Estimated by a model fitted to DFT

ML-r²SCAN run on SiC in F-43m, Ta migration by the interstitial mechanism, 3C, charge +2 finished: migration barrier = 1.82 eV